Estimates, from a fitted model

# ML-estimated volume per atom [Å³]; ML-estimated Debye θ [K]
EuSbS2F: 21.8 233
I3NiRb: 35.3 121
Cs2Si2S5: 30.2 164
Sr2Al0.68Mn1.32O5: 12.91 463
ZrClO0.4171S0.0129: 19.62 295
Sr17Tb16Zn8Pt4O57: 13.73 392
Ge4Rh5: 14.71 337
CeMn5Sb: 17.18 295
ZnF3 [R-3, No. 148]: 12.12 343
LaSnO3F: 14.23 392
In2AgS3I: 26.7 169
Cs2ZrSO6: 17.65 303
Na4SnTe3: 31.5 173
CeFe3Si2: 14.70 427
BaCo2B9: 9.44 756
Sr2NdAg2Sb3: 28.2 225
GaTe2H4NO8: 11.47 298
SrS0.05Se0.95: 30.1 262
CaPd3Al7: 16.84 413
Zn4Fe2N4O: 11.74 418
C7H5KO5Se: 11.71 252
LaNdBr4: 32.8 161
SrNd2CuO5: 13.97 397
CrMo2O4: 10.97 463
BaP2H12Na5Br2O11: 12.31 350
Tl0.7Cs0.3AuCl4: 28.9 112
PC2S3BF8: 15.85 194
Sb9AuBr9: 32.4 140
EuNa0.2C1.8S2N2: 18.99 227
ScClTe [Pmmn, No. 59]: 28.4 218
K2.5Rb0.5ErPb2O7: 16.89 272
YCoMo2P2: 15.05 448